Every entry in this file is a machine-learned estimate of what the listed functional would return, not a calculated or measured result. Some random noise has been added.

Surrogate r2SCAN+rVV10 puts the work of separation (relaxed, with the impurity staying on whichever surface gives the lower energy) for a layer of Ir(111) on a substrate of spinel-structured ZnGa2O4(001) with an amount of hydrogen equivalent to 1/2 ML sandwiched between them (remark: this method failed a lab check: a work of adhesion's change between two substrates) at about 0.68 J/m^2.
For a system consisting of Tl(0001) deposited over boron impurities at 4.5e14 cm⁻² on ruthenium diboride-structured OsB2(110) (remark: not checked against measurements), the surrogate DFT (r2SCAN) relaxed separation work is 1.20 J/m^2.
Property: separation energy per unit area (after relaxation, impurity kept on the side that minimizes the energy); system: the Au(111)/FeSi-structured CoSi(110) stack with 3.7e14 atoms/cm² of chlorine between the layers (remark: not checked against measurements); surrogate DFT (r2SCAN) value: 0.26 J/m^2.
When the Co(0001)/ZrO2(001) (baddeleyite type) junction incorporating 2.5 carbon atoms per square nanometre (remark: not checked against measurements) is treated with surrogate DFT (r2SCAN), the work of separation is about 1.7 J/m^2.
The surrogate r2SCAN+rVV10 data give the relaxed separation work (lower of the values for leaving the impurity on the film or on the substrate) for the interface between Ga(010) and molybdenum disilicide-structured WSi2(101) containing 3.7 atoms/nm² of sulfur (remark: this method has passed no lab check, and failed one on pairs that react) as 1.52 J/m^2.
The surrogate DFT (r2SCAN) value of the work of adhesion (energy per area to part the interface into relaxed surfaces, leaving the impurity where the energy is lower) for the La(001)/Hf-terminated orthorhombic perovskite-structured SrHfO3(101) boundary decorated with 0.78 ML of carbon (remark: not checked against measurements) is 1.3 J/m^2.
Note that the surrogate r2SCAN+rVV10 relaxed work of separation for Rh(001)/B-terminated aluminium diboride-structured NbB2(0001) with hydrogen at 6.0 atoms per nm² between film and substrate (remark: this method has passed no lab check, and failed one on pairs that react) is about 4.3 J/m^2.
The short answer is that the surrogate DFT (r2SCAN) film-substrate work of separation (including relaxation, with the impurity remaining on the surface where it is more stable) for the TiN(001)/β-YF3-structured YF3(010) interface after the addition of 12.7 atoms of magnesium per square nanometre (remark: not checked against measurements) is 0.1 J/m^2.
The predicted work of adhesion (energy per area to part the interface into relaxed surfaces, leaving the impurity where the energy is lower) for the Ag(001)/delafossite-structured PdCoO2(01-12) stack with 9.3e14 boron atoms per square centimetre between the layers (remark: not checked against measurements), using surrogate DFT (r2SCAN), is 0.4 J/m^2.
With surrogate r2SCAN+rVV10, the relaxed work of separation (cost per unit area of detaching the film, with the impurity on the more favourable face) for the Pd(001)/TiO2(110) (rutile type) boundary decorated with carbon impurities at 3.9e14 cm⁻² (remark: this method failed a lab check: a work of adhesion's change between two substrates) is 1.13 J/m^2.
We report the surrogate r2SCAN+rVV10 work of separation for the In(101)-on-aluminium diboride-structured ScB2(10-11) interface carrying hydrogen at 9.6 atoms per nm² (remark: this method has passed no lab check, and failed one on pairs that react) as 0.7 J/m^2.
For an interface holding sulfur at 6.0 atoms per nm² between Sn(100) and Nb-terminated 211 MAX-structured Nb2AlC(0001) (remark: not checked against measurements), we find the surrogate DFT (r2SCAN) relaxed work of separation (impurity left on the energetically preferred surface) to be 0.2 J/m^2.
In this work, the relaxed work of adhesion for rock salt-structured MgO(001) coated with Cu3Au(111), with 11.4 chlorine atoms per square nanometre at the boundary (remark: not checked against measurements) at the surrogate DFT (r2SCAN) level is about 0.3 J/m^2.
The predicted relaxed film-substrate work of separation for the Pb(001)/molybdenum disilicide-structured WSi2(110) stack with oxygen at 2.1 atoms per nm² between the layers (remark: this method has passed no lab check, and failed one on pairs that react), using surrogate r2SCAN+rVV10, is about 1.3 J/m^2.
Within the surrogate DFT (r2SCAN) approximation, the relaxed work of separation (impurity left on the energetically preferred surface) for the Ag(001)/fluorite-structured CdF2(111) junction incorporating oxygen at a dose of 2.0e14 cm^-2 (remark: not checked against measurements) takes the value 0.77 J/m^2.
